Estimates, from a fitted model

# ML-estimated point of fusion [K]; ML-estimated thermal conductivity [W/(m K)]
Cd3Cl8I2 | 580 0.54
CoTa1.77Nb0.23O6 | 1983 2.79
orthorhombic ordered Rb1.5Na0.5O (Pbca, #61) | 857 1.14
Br4ScTl | 774 0.60
Sn0.25Ca0.75Se | 1727 1.56
NaGeNO | 1471 9.0
BiSCl0.94I0.06 | 813 0.84
NaBi2 | 697 22.8
BaF3Na | 1278 2.69
K2Na | 363 62
ORh3Sb2Se | 1329 4.37
EuMgGeSe4 | 1221 1.12
Cl6I3InMgTl2 | 598 0.404
Sr2LaSbO6 | 2318 2.07
cubic Si0.9Bi0.1AgSe2 (Fm-3m, #225) | 985 0.457
B2Cs3I3O12 | 817 0.80
Tb6Mg23 | 979 22.9
BMo3 | 2480 38.6
Re2Ta | 3102 13.8
In12O20Si | 1893 4.21
Ag2HgS4Sn | 1104 0.72
I6Rb2Se | 686 0.458
cubic CaS2 (Fd-3m, #227) | 1394 3.80
BrClI6PbSc2 | 812 0.60
Ga3Lu2Rb3S9 | 1361 1.33
AuRh2Tl | 1426 44.2
Al3H10K | 679 6.2
Ti0.49Mn2.51 | 1459 10.0
Na8O6Ti | 1259 2.73
NbNi2Zn | 1483 14.6
Br7Cs3Sn2 | 731 0.392
Br6LuRb3 | 1038 0.74